Throughout this document, values are a machine-learned model's estimates of what the named functional would produce, not calculations or measurements. Some random noise has been added.

For the segregation energy (dopant energy at the best interface site minus that inside the semiconductor) for an extra Cu atom between lattice sites at an interface site in the WC/Si(001) stack (remark: an idealized interface), the estimated r2SCAN value is -1.37 eV.
When amorphous Ti0.6Zn0.4O1.6 on SiGe(001) with one Ni atom in an interstitial position at the interface (remark: an idealized interface; a learned potential made the glass) is treated with estimated r2SCAN, the dopant segregation energy is -0.04 eV.
System: Si substituting for Ge at the plane of contact between Ni3Si and Ge(110) (remark: an idealized interface); functional: estimated r2SCAN; interfacial segregation energy (energy at the preferred interface site, taking the semiconductor interior as zero): -0.3 eV.
Density functional theory with estimated r2SCAN puts the segregation energy per atom (most stable interface position minus a position inside the semiconductor) for Mg at a site normally held by Si at the interface of Si(001) with an overlayer of amorphous In0.8Nb0.2O1.7 (remark: an idealized interface; a learned potential made the glass) at about -0.82 eV.
The estimated r2SCAN result for the segregation energy per dopant atom of an extra Ru atom between lattice sites at the interface of amorphous Al2Mg2O5 on Si(001) (remark: an idealized interface; a learned potential made the glass) is about -0.9 eV.
Estimated segregation energy (dopant energy at the best interface site minus that inside the semiconductor) for V3Si (A15) on SiGe(001) with the As-on-Si substitution at the interface (remark: an idealized interface) (estimated r2SCAN): about -1.24 eV.
The short answer is that the estimated r2SCAN dopant segregation energy (best interface site relative to the semiconductor interior, negative if the interface is preferred) for Bi occupying one Si site at an interface site in the PtGe2/Si(001) stack (remark: an idealized interface) is -1.5 eV.
Evaluating the bulk-to-interface segregation energy for interstitial Nb in the interfacial region of SrSi/Ge(001) (remark: an idealized interface) with estimated r2SCAN gives -2.2 eV.
The segregation energy that estimated r2SCAN assigns to an interface between Nb and SiGe(001) containing one Fe atom in an interstitial position (remark: an idealized interface) is about -2.73 eV.
If estimated r2SCAN is used for an interface between Ti and Si(001) containing interstitial Sc (remark: an idealized interface), the resulting segregation energy (dopant energy at the best interface site minus that inside the semiconductor) is -3.1 eV.
The predicted energy of segregation (dopant at the optimal interface site minus dopant in the semiconductor) for interstitial Mo at the boundary between Si(111) and a film of Zr5Ge3 (remark: an idealized interface), using estimated r2SCAN, is about -2.9 eV.
For reference, the estimated r2SCAN segregation energy (negative when the best interface site is more stable than a site inside the semiconductor) for an interface between amorphous Ta0.6Si0.4O2.3 and Si(001) containing an extra Zr atom between lattice sites (remark: an idealized interface; a learned potential made the glass) is -1.75 eV.
The estimated r2SCAN value of the energy of segregation (dopant at the optimal interface site minus dopant in the semiconductor) for one C atom in place of a host Si atom at the buried interface of MgY-covered SiGe(001) (remark: an idealized interface) is -1.29 eV.
